formula & symmetry & system & method & remark & ionization potential (IP) [eV] \\
\hline
(122)-oriented AgMnVO₄ surface & Pnma, No. 62 & from the bulk band edges & ML-DFT-HSE06 & - & 6.88 \\
(12̄1)-oriented BaSrGe₇O₁₆ surface & P1, No. 1 & from the bulk band edges & ML-DFT-HSE06 & - & 8.74 \\
(101̄0)-oriented NiThF₆ surface & P3̄1c, No. 163 & from the bulk band edges & ML-DFT-HSE06 & - & 9.15 \\
SrCaTe2O8 & C2/m & (110) surface, from the bulk band edges & ML-r2SCAN+U & - & 6.93 \\
(110)-oriented scandium arsenate surface & C222₁, No. 20 & from the bulk band edges & ML-DFT-HSE06 & - & 9.44 \\
(101)-oriented PZO surface & Imma, No. 74 & from the bulk band edges & ML-DFT-r2SCAN & - & 5.65 \\
(001)-oriented BaYAgO₃ surface & Cmcm, No. 63 & from the bulk band edges & ML-DFT-r2SCAN & - & 4.05 \\
AlP & P63mc & (11-21) surface, from the bulk band edges & ML-DFT-HSE06 & - & 6.06 \\
CsTbS2 & R-3m & (10-14) surface, from the bulk band edges & ML-DFT-HSE06 & 4f levels left out & 4.98 \\
(100)-oriented Sr₂YCu₃O₆ surface & P4/mmm, No. 123 & from the bulk band edges & ML-DFT-r2SCAN & - & 4.38 \\
MnCdCo2F8 & P21/m & (001) surface, from the bulk band edges & ML-r2SCAN+U & - & 6.40 \\
(001)-oriented Rb₂VO₂F₃ surface & Pnma, No. 62 & from the bulk band edges & ML-DFT-HSE06 & - & 6.59 \\
K3RbMgVCrO12 & Imma & (011) surface, from the bulk band edges & ML-DFT-r2SCAN & - & 4.87 \\
(010)-oriented BaSi₆ON₈ surface & Imm2, No. 44 & from the bulk band edges & ML-DFT-HSE06 & - & 6.74 \\
CaMg5Zr2Ti2O14 & C2/m & (310) surface, from the bulk band edges & ML-r2SCAN+U & - & 6.54 \\
(112̄0)-oriented InGa₃₁O₄₈ surface & R3, No. 146 & from the bulk band edges & ML-DFT-HSE06 & - & 8.53 \\
Ba4SrCl10 & I4/m & (110) surface, from the bulk band edges & ML-r2SCAN+rVV10 & - & 7.15 \\
RbTlGaAlS4 & C2/c & (100) surface, from the bulk band edges & ML-DFT-HSE06 & - & 5.75 \\
(010)-oriented RbGdMgSe₃ surface & Cmcm, No. 63 & from the bulk band edges & ML-DFT-HSE06 & - & 4.07 \\
SrO & Pca21 & (120) surface, from the bulk band edges & ML-DFT-HSE06 & - & 4.01 \\
(100)-oriented Sr₃GeSe₄ surface & I4̄3m, No. 217 & from the bulk band edges & ML-DFT-HSE06 & - & 4.81 \\
As3SbSe6 & P21/m & (001) surface, from the bulk band edges & ML-r2SCAN+rVV10 & - & 5.08 \\
(010)-oriented O₈H₁₀K₂N₂Zn surface & C2/c, No. 15 & from the bulk band edges & ML-r2SCAN+rVV10 & - & 5.22 \\
La2GeS4 & R-3m & (0001) surface, from the bulk band edges & ML-DFT-HSE06 & - & 6.33 \\